Machine-learning estimates, not calculations

| Compound | Theory | Remark | Interfacial work of separation [J/m2] |
|---|---|---|---|
| ZnRh2O4(100) [Fd-3m] with a Ba2PbO4(001) [I4/mmm] overlayer | ML-estimated r²SCAN+rVV10 | - | 1.8 |
| I4/mcm Hf2Ge(211) on I4/mcm TiSb2(101) | ML-estimated r²SCAN+rVV10 | - | 2.6 |
| CuI(10-10) [P6_3mc] with a CaAgP(10-10) [P-62m] overlayer | ML-estimated r²SCAN+rVV10 | - | 1.2 |
| TlInSe2(110) [I4/mcm] with a BaB2Se6(001) [Cmce] overlayer | ML-estimated r²SCAN+rVV10 | - | 0.3 |
| BaSiF6(11-20) [R-3m] with a TiSe2(0001) [P-3m1] overlayer | ML-estimated r²SCAN+rVV10 | this method failed a lab check: work of separation | 0.2 |
| P213 CoSi(100) on P63/mmc Dy(0001) | ML-estimated r²SCAN+rVV10 | - | 3.6 |
| VB(010) [Cmcm] with an Ac(100) [Fm-3m] overlayer | ML-estimated r²SCAN+rVV10 | - | 2.4 |
| ZrSe2(0001) [P-3m1] with a PtAl(110) [P2_13] overlayer | ML-estimated r²SCAN+rVV10 | this method failed a lab check: work of separation | 0.9 |
| AgI(111)B [F-43m] with a TaIr3(111) [Pm-3m] overlayer | ML-estimated r²SCAN+rVV10 | this method failed a lab check: work of separation | 1.4 |
| SrAg5(10-10) [P6/mmm] with a Co2Si(001) [Pnma] overlayer | ML-estimated r²SCAN+rVV10 | - | 2.1 |
| PtO2(100) [Pnnm] with an Ag2SiO3(011) [P2_12_12_1] overlayer | ML-estimated r²SCAN+rVV10 | - | 1.8 |
| Cu3Au(111) [Pm-3m] with an Os(0001) [P6_3/mmc] overlayer | ML-estimated r²SCAN+rVV10 | - | 4.2 |